| formula | space group | system | theory | remark | result |
|---|---|---|---|---|---|
| GeSb2Cl2 | R-3m, No. 166 | - | ML-HSE06+D3 | - | predicted band gap 0.98 eV |
| sodium selenide | Fm-3m, No. 225 | point defect I_Se | ML-r²SCAN+rVV10 with HSE06 band edges | further charges may be stable | transition level above valence band (+1/0) 2.96 eV |
| Ga35Ti24Si5 | Cmcm, No. 63 | - | ML-DFT-r2SCAN | - | phonon-limited resistivity at 300 K 66 μΩ cm |
| Sr2Ca3Zn2 | C2/m | - | ML-DFT-r2SCAN | - | plasma frequency 2.98 eV |
| RhZr2 | I4/mmm, No. 139 | - | ML-DFT-r2SCAN | - | plasma frequency 4.47 eV |
| TiAl contact on Ge (100) | - | - | ML-r²SCAN with HSE06 band edges | this method failed a lab check | electron barrier 0.43 eV |
| bilayer CuTeBr | - | - | ML-r²SCAN+rVV10 | this method failed a lab check | work of separation 0.318 J/m² |
| Sc3AsO7 | C222_1, No. 20 | - | ML-DFT-HSE06 | - | predicted band gap 5.10 eV |
| HfN (100)/1L-InSe contact | - | - | ML-r²SCAN+rVV10 | - | unrelaxed work of separation 2.21 J/m² |
| SnO (001) (P4/nmm) contacted by MnIr (101) (P4/mmm) | - | - | ML-r²SCAN+rVV10 with HSE06 band edges | this method failed a lab check | electron barrier -0.17 eV |
| amorphous Au71B16Hf13 | - | - | ML-DFT-r2SCAN | a learned potential made the glass | formation energy -0.22 eV/atom |
| KNbO3/LaGa0.5Sc0.5O3 interface, strained to BiScO3 (001) | - | - | an ML model of a dielectric-dependent hybrid+SOC | this method failed a lab check | hole barrier from the first layer into the second 0.26 eV |
| non-crystalline Mg0.47Al0.44Ta0.09Ox | - | - | ML-DFT-r2SCAN | a learned potential made the glass | predicted gap with tail states 3.92 eV |
| ZnRhSr2 | R3m, No. 160 | (0001) surface plane | ML-DFT-r2SCAN | - | adsorption energy of O by r2SCAN -1.98 eV |
| amorphous Al37Y36Ge27 oxynitride with 35% N | - | - | an ML model of a learned potential | - | density 4.24 g/cm³ |
| C20H18N2O2S2 | P-1 | - | ML-r²SCAN+rVV10 | - | mean electron mass 5.1 m_e |